{"compound": "Pt9GaSn2", "space_group": "P4/mmm, No. 123", "method": "ML-DFT-r2SCAN", "imaginary part of the dielectric constant due to interband transitions at 5 eV": 7.80}
{"compound": "Sc12SiAs4S3O4", "space_group": "C2, No. 5", "method": "ML-DFT-r2SCAN", "imaginary part of the dielectric constant due to interband transitions at 5 eV": 7.01}